These notes report only estimates from a machine-learned model of what the named methods would give, not calculations or measurements. Some random noise has been added.

For the H_i defect adjacent to a single Ag interstitial in HfZrO4 (Pc), the neutral binding energy (referenced to the two isolated neutral defects, positive if pairing is favoured) expected from ML-predicted HSE06 is 0.6 eV.
The predicted binding energy (drop in energy from two distant neutral defects to one neutral pair) for substitutional vanadium on the Si site as a nearest neighbour of C at a site normally held by Si in Si2N2O, using ML-predicted HSE06, is about 1.5 eV.
Modelling a defect pair in GeO2 (P3121) with the Ru_i defect next to one Li atom in an interstitial position with ML-predicted HSE06, one finds that the defect-pair binding energy (all species neutral, positive for attraction) is 1.06 eV.
We consider the nearest-neighbour pair of the Zr-on-Al substitution and Au at a site normally held by Al in wurtzite AlN (remark: all defects neutral), for which the ML-predicted HSE06 binding energy is 4.2 eV.
If ML-predicted HSE06 is used for a defect pair in zinc-blende GaSb with the Sc interstitial next to the Mo interstitial (remark: all defects neutral), the resulting defect-pair binding energy is about 0.66 eV.
Note on Au occupying one B site next to a vacancy on the B sublattice in bulk hexagonal BN: binding energy (drop in energy from two distant neutral defects to one neutral pair) with ML-predicted HSE06 is 4.8 eV.
The ML-predicted HSE06 prediction for the complex binding energy (sum of the two neutral formation energies minus that of the neutral pair) of Mn substituting for Ca in the first coordination shell of the Si_F substitutional defect in CaF2 (Fm-3m) is about 7.28 eV.
Within ML-predicted HSE06, the binding energy (separated minus paired, all defects neutral) for bulk 2H-WS2 containing one Zr atom in an interstitial position and Nb at an interstitial site as nearest neighbours comes to 1.1 eV.
The neutral-state binding energy for the 1NN complex of an extra Ag atom between lattice sites with one Nb atom in an interstitial position in TiO2 (P42/mnm), according to ML-predicted HSE06, is -0.4 eV.
[ML-predicted HSE06] The neutral-pair binding energy (positive when the pair is more stable than its separate neutral parts) for a single F atom replacing Te directly beside the Pd_i defect in zinc-blende ZnTe is 0.75 eV.
Next is one Se atom in place of a host O atom and an interstitial W atom on neighbouring sites in rutile SnO2, where ML-predicted HSE06 puts the neutral-pair binding energy (positive when the pair is more stable than its separate neutral parts) at 0.2 eV.
The ML-predicted HSE06 prediction for the neutral binding energy (referenced to the two isolated neutral defects, positive if pairing is favoured) of Ta at a site normally held by Zn and the S-on-O substitution side by side in ZnO (P63mc) is -0.66 eV.
The ML-predicted HSE06 complex binding energy (sum of the two neutral formation energies minus that of the neutral pair) for LaAlO3 (R-3c) with one Cr atom in place of a host Al atom sitting right next to an empty La lattice site is 0.7 eV.
Our ML-predicted HSE06 estimate of the neutral-pair binding energy (positive when the pair is more stable than its separate neutral parts) for a single Cu interstitial and Al at an interstitial site on neighbouring sites in zinc-blende CdTe is 0.9 eV.
Density functional theory with ML-predicted HSE06 puts the defect-defect binding energy for O substituting for Se in the first coordination shell of Pt occupying one W site in monolayer WSe2 (remark: all defects neutral) at 0.5 eV.
The neutral complex binding energy that ML-predicted HSE06 assigns to substitutional Ag on the Ti site as a nearest neighbour of substitutional Sc on the Ti site in anatase TiO2 is 0.0 eV.
Based on ML-predicted HSE06, the defect-defect binding energy for Sr occupying one Ga site as a nearest neighbour of one C atom in place of a host Ga atom in Ga2O3 (C2/m) (remark: all defects neutral) is estimated at about 4.0 eV.
